Rough figures, taken from calculations and perturbed at random.

Going by approximate r2SCAN meta-GGA, the energy of the highest-lying transition state in which the impurity atom moves for N migration by the vacancy mechanism in ZrSiO4 (I41/amd, zircon-type, on O's site, paired with a vacancy of O, charge +1) (remark: In r2SCAN a form with the empty site further from the guest, or the host further rearranged, lies up to 0.5 eV below the lowest compact form; The r2SCAN search in 96 sites also met a path whose top is at only about 1.8 eV) should be about 2.28 eV.
With approximate HSE06 hybrid DFT, the energy of the highest-lying transition state in which the impurity atom moves for the Ta–vacancy pair moving on the Ti sublattice in rutile titanium(IV) oxide (P42/mnm, triply negative) is 2.21 eV.
Approximate r2SCAN meta-GGA puts the energy of the highest-lying transition state in which the impurity atom moves for the Si–vacancy pair moving on the Al sublattice in θ-aluminum(III) oxide (C2/m, doubly negative) at about 3.86 eV.
Method: approximate r2SCAN meta-GGA; property: energy of the highest-lying transition state in which the impurity atom moves; structure: the N–vacancy pair moving on the O sublattice in α-quartz silicon(IV) oxide (P3221, singly negative) (remark: At the highest saddle the closed shell isn't the lowest electronic state); value: about 4.7 eV.
The approximate HSE06 hybrid DFT data give the energy of the highest-lying transition state in which the impurity atom moves for the Be–vacancy pair moving on the Ga sublattice in gallium(III) antimonide (net charge -4) (remark: The guest and the vacancy have formal charges of one sign, so they may repel, and be kept together only by the definition) as about 1.87 eV.
Estimated energy of the highest-lying transition state in which the impurity atom moves for the Sn–vacancy pair moving on the Ga sublattice in gallium monoarsenide (doubly negative) (approximate HSE06 hybrid DFT): about 1.9 eV.
The value we adopt for the approximate HSE06 hybrid DFT energy of the highest-lying transition state in which the impurity atom moves of Cl migration by the vacancy mechanism in MgO (Fm-3m, rock-salt, on O's site, paired with a vacancy of O, charge +3) is about 2.21 eV.
The energy of the highest-lying transition state in which the impurity atom moves obtained with approximate HSE06 hybrid DFT for O migration by the vacancy mechanism in GaN (P63mc, wurtzite, on N's site, paired with a vacancy of N, charge +2) (remark: The guest and the vacancy have formal charges of one sign, so they may repel, and be kept together only by the definition) is 4.13 eV.
If approximate HSE06 hybrid DFT is used for the N–vacancy pair moving on the O sublattice in α-quartz silicon(IV) oxide (P3221, singly positive) (remark: r2SCAN's barrier changed by -0.33 eV from the smaller supercell to the larger, so it may not be converged in the cell's size; In r2SCAN a form with the empty site further from the guest, or the host further rearranged, lies up to 1.1 eV below the lowest compact form; The r2SCAN search in 72 sites also met a path whose top is at only about 3.4 eV), the resulting energy of the highest-lying transition state in which the impurity atom moves is 3.97 eV.
With exchange and correlation described by approximate HSE06 hybrid DFT, the energy of the highest-lying transition state in which the impurity atom moves for the Ca–vacancy pair moving on the Ga sublattice in β-gallium sesquioxide (C2/m, net charge -4) (remark: The guest and the vacancy have formal charges of one sign, so they may repel, and be kept together only by the definition; In r2SCAN a form with the empty site further from the guest, or the host further rearranged, lies up to 0.5 eV below the lowest compact form; The r2SCAN search in 90 sites also met a path whose top is at only about 1.8 eV) is 1.7 eV.
Applied to the Zn–vacancy pair moving on the B sublattice in zinc-blende boron monoarsenide (F-43m, net charge -4) (remark: The guest and the vacancy have formal charges of one sign, so they may repel, and be kept together only by the definition; In r2SCAN a form with the empty site further from the guest, or the host further rearranged, lies up to 0.2 eV below the lowest compact form; The r2SCAN search in 216 sites also met a path whose top is at only about 3.1 eV), approximate r2SCAN meta-GGA gives the energy of the highest-lying transition state in which the impurity atom moves as 2.07 eV.
Density functional theory with approximate r2SCAN meta-GGA puts the energy of the highest-lying transition state in which the impurity atom moves for Au migration by the vacancy mechanism in Nb (Im-3m, bcc, on Nb's site, paired with a vacancy of Nb) at about 1.38 eV.
